Properties predicted by machine learning for materials that may not exist:

| crystal | theory | electron barrier [eV] |
|---|---|---|
| CoAl(110) bonded to Si$_2$N$_2$O(110) | ML-r²SCAN+rVV10 with HSE06 band edges | 4.08 |
| CoAl(110) bonded to Hf-terminated SrHfO$_3$(010) | ML-r²SCAN+rVV10 with HSE06 band edges | 2.51 |
| Be(0001) bonded to MgSiN$_2$(010) | ML-r²SCAN+rVV10 with HSE06 band edges | 2.81 |
| Cr(110) bonded to Ca-terminated CaSnO$_3$(010) | ML-r²SCAN+rVV10 with HSE06 band edges | 0.13 |
| Ba(110) bonded to CdF$_2$(111) | ML-r²SCAN+rVV10 with HSE06 band edges | -0.16 |
| Pb(001) bonded to rutile-structured TiO$_2$(110) | ML-r²SCAN+rVV10 with HSE06 band edges | 0.52 |
| Sr(111) on Si-ended La2SiO5(010) (X1 oxyorthosilicate structure) | ML-r²SCAN+rVV10 with HSE06 band edges | 1.04 |
| Os(0001) bonded to ScN(001) | ML-r²SCAN+rVV10 with HSE06 band edges | -0.05 |
| Na(110) bonded to KBr(001) | ML-r²SCAN+rVV10 with HSE06 band edges | 0.97 |
| Ga(010) bonded to LiAlO$_2$(100) | ML-r²SCAN+rVV10 with HSE06 band edges | 2.87 |
| Ni(111) bonded to AlF$_3$(11$\bar{2}$0) | ML-r²SCAN+rVV10 with HSE06 band edges | 1.97 |
| Rh(001) bonded to MgF$_2$(100) | ML-r²SCAN+rVV10 with HSE06 band edges | 3.22 |
| RuAl(110) on ZrSiO4(101) (zircon structure) | ML-r²SCAN+rVV10 with HSE06 band edges | 2.77 |
| In(101) bonded to LiCl(110) | ML-r²SCAN+rVV10 with HSE06 band edges | 3.70 |
| Rh(001) on Sb2O3(100) (valentinite structure) | ML-r²SCAN+rVV10 with HSE06 band edges | 1.60 |
| Pd(111) bonded to zinc blende-structured BN(110) | ML-r²SCAN+rVV10 with HSE06 band edges | 3.16 |
| Au(111) on SrF2(111) (fluorite structure) | ML-r²SCAN+rVV10 with HSE06 band edges | 4.55 |
| Rh(001) bonded to Sc$_2$O$_3$(110) | ML-r²SCAN+rVV10 with HSE06 band edges | 2.64 |
| Ni(001) on NaTaO3(120) (orthorhombic perovskite structure) | ML-r²SCAN+rVV10 with HSE06 band edges | 0.36 |
| Pd(001) bonded to Y$_2$SiO$_5$(001) | ML-r²SCAN+rVV10 with HSE06 band edges | 3.92 |
| Pt(001) bonded to MgTiO$_3$(10$\bar{1}$4) | ML-r²SCAN+rVV10 with HSE06 band edges | 1.87 |
| Na(110) bonded to LaInO$_3$(001) | ML-r²SCAN+rVV10 with HSE06 band edges | 0.92 |
| Al(111) bonded to Sr-terminated SrHfO$_3$(010) | ML-r²SCAN+rVV10 with HSE06 band edges | 1.41 |
| In(101) bonded to BaO-terminated BaTiO$_3$(001) | ML-r²SCAN+rVV10 with HSE06 band edges | 0.76 |